Estimates, from a fitted model

Columns: ML-estimated band gap energy [electronvolts]; ML-estimated Debye temperature [K]; ML-estimated thermal conductivity [W/(m K)]; ML-estimated high-frequency dielectric constant
SiPRu, 1.05 530 13.4 17.5
Rb2Ca3B16O28, 5.71 510 3.25 2.48
NbDySr2O6, 3.85 440 2.34 4.22
O12Si7, 7.99 520 9.7 2.38
ReAlP2O9, 2.75 400 4.29 2.93
Pb0.8Ag0.2Se, 0.40 160 0.58 19.7
Au2SrS4, 1.48 190 1.10 7.3
SnBa2, 0.66 140 0.70 17.2
Ti0.9Hf0.1O2, 3.16 650 3.86 5.9
LaTaCd2O6, 3.51 360 1.86 4.43
Cs0.92Rb0.08BeAsO4, 5.71 350 2.73 2.68
Ga0.94Fe0.06SO4F, 4.12 490 3.97 2.65
Ga3Zn4RbO9, 3.15 400 5.5 3.26
RhYO3, 1.83 470 5.5 6.7
Si2BH6N4F5, 7.22 390 1.92 2.15
AlSr2SbO6 [No. 14], 4.44 590 4.94 3.57
Gd2.9Eu0.1AuO6 [No. 2], 2.67 340 2.27 4.87
RbAs5S8, 2.16 200 1.08 6.6
CdO3, 3.23 310 2.41 3.50
Sn0.05Ge0.95Se, 1.12 220 1.24 14.9
Cr2NaRb3O8, 2.94 270 1.47 3.03
Rb2Mn3O7, 1.36 370 2.80 4.43
GaAg3Te3, 0.89 140 0.370 9.9
BaZnSeO, 3.33 250 2.01 4.93